Estimates for ideal, clean interfaces

Calculations on cubic LiTl(110) on top of cubic CsPbF3(110) with ML-estimated r2SCAN+rVV10 (remark: this method failed a lab check: work of separation) yield an interface separation energy of 0.73 J m⁻².

With ML-estimated r2SCAN+rVV10, we obtain for orthorhombic SrNbO3(010) on top of tetragonal BaNb4O6(100) an interface separation energy of 3.98 J m⁻².

With ML-estimated r2SCAN+rVV10, we obtain for hexagonal Mg(10-10) on top of orthorhombic V2C(010) an interface separation energy of 2.71 J m⁻².

Calculations on NiAl(110)/IrO2(110) (rutile structure) with ML-estimated r2SCAN+rVV10 (remark: this method has passed no lab check, and failed one on pairs that react) yield a work of interfacial separation per unit area of 3.09 J m⁻².